Machine-learning estimates for known or invented materials (not first-principles results):

Cd3BeSe4 (space group #215), Cd-site Li
functional: ML-r2SCAN+rVV10 with HSE06 band edges
remark: further charges may be stable
transition level above valence band (0/-1): 0.2 eV

CaSi on H-terminated diamond(001)
functional: ML-r²SCAN
interface energy: 0.8 J/m²

ZrTeSeO (space group #11)
functional: ML-r2SCAN+rVV10
shear modulus: 26 GPa

RaAg (space group #194)
functional: ML-r2SCAN+rVV10
shear modulus: 8 GPa